# Approximate values from a learned model for real and hypothetical materials (not calculations)

When the (102) surface of CaZn2N2 in I4/mcm (from the bulk band edges) is calculated with ML-r2SCAN, the ionization energy is 3.48 eV. We ran ML-r2SCAN on the (01-11) facet of LiYCd<sub>2</sub>Te<sub>4</sub> in P-3m1 (from the bulk band edges) and found that its ionization energy is 5.15 eV. When the (110) facet of ordered MgTe<sub>0.5</sub>Se<sub>0.5</sub> in I-42d (from the bulk band edges) is calculated with ML-HSE06, the ionization energy is 6.48 eV. When the (010) facet of Y<sub>2</sub>MgNbO<sub>6</sub> in P2<sub>1</sub>/c (from the bulk band edges) is calculated with ML-r2SCAN+U, the ionization energy is 3.55 eV. When the (100) facet of Cs<sub>6</sub>Te in Fd-3m (from the bulk band edges) is calculated with ML-r2SCAN, the ionization energy is 2.28 eV. When the (110) facet of chalcopyrite ZnGeN<sub>2</sub> (from the bulk band edges) is calculated with ML-r2SCAN, the ionization energy is 6.20 eV. When the (112) surface of Cu2MnGeTe4 in I-42m (from the bulk band edges) is calculated with ML-r2SCAN+rVV10, the ionization energy is 5.14 eV. When the (101) facet of Be<sub>4</sub>ThN<sub>4</sub> in I4/m (from the bulk band edges) is calculated with ML-r2SCAN, the ionization energy is 4.12 eV. When the (102) facet of ordered Cs<sub>0.75</sub>Rb<sub>0.25</sub>O<sub>2</sub> in I-42m (from the bulk band edges) is calculated with ML-r2SCAN, the ionization energy is 3.63 eV. When the (110) facet of Fe<sub>3</sub>Si<sub>2</sub>Bi<sub>6</sub>S<sub>16</sub> in Fd-3m (from the bulk band edges) is calculated with ML-HSE06, the ionization energy is 5.60 eV. We ran ML-r2SCAN+U on the (10-11) facet of La<sub>4</sub>MnSi<sub>3</sub>O<sub>13</sub> in P6<sub>3</sub> (from the bulk band edges) and found that its ionization energy is 4.97 eV. When the (10-11) surface of KNpO2(CO3) in P63/mmc (from the bulk band edges) is calculated with ML-HSE06, the ionization energy is 6.17 eV. We ran ML-HSE06 on the (11-20) facet of LaCuV<sub>2</sub>O<sub>8</sub> in P3c1 (from the bulk band edges) and found that its ionization energy is 8.55 eV. When the (100) facet of K<sub>3</sub>In<sub>2</sub>Te<sub>4</sub> in P-1 (from the bulk band edges) is calculated with ML-HSE06, the ionization energy is 4.25 eV. We ran ML-HSE06 on the (010) facet of ordered BaSe<sub>0.2</sub>S<sub>0.8</sub> in C2/m (from the bulk band edges) and found that its ionization energy is 4.85 eV. When the (110) facet of MgSnAs<sub>2</sub> in I-42d (from the bulk band edges) is calculated with ML-r2SCAN, the ionization energy is 5.35 eV. We ran ML-HSE06 on the (10-11) surface of Ba4PaIr3O12 in R-3m (from the bulk band edges) and found that its ionization energy is 3.94 eV. When the (100) surface of La2OPo2 in P21/c (from the bulk band edges) is calculated with ML-r2SCAN, the ionization energy is 4.36 eV. When the (100) facet of InGeSbO<sub>6</sub> in P4<sub>2</sub>nm (from the bulk band edges) is calculated with ML-HSE06, the ionization energy is 9.23 eV. We ran ML-r2SCAN on the (100) surface of Ra2InSbO6 in Fm-3m (from the bulk band edges) and found that its ionization energy is 4.65 eV. We ran ML-HSE06 on the (010) surface of ZnMoO4 in C2/c (from the bulk band edges) and found that its ionization energy is 8.56 eV. We ran ML-HSE06 on the (110) surface of Ag2O in Pn-3m (from the bulk band edges) and found that its ionization energy is 5.47 eV. We ran ML-r2SCAN on the (001) facet of Cs<sub>3</sub>LiMo<sub>2</sub>O<sub>8</sub> in P2<sub>1</sub>2<sub>1</sub>2<sub>1</sub> (from the bulk band edges) and found that its ionization energy is 6.17 eV. When the (001) facet of Na<sub>2</sub>ZrTe<sub>3</sub> in C2/m (from the bulk band edges) is calculated with ML-r2SCAN+rVV10, the ionization energy is 3.16 eV.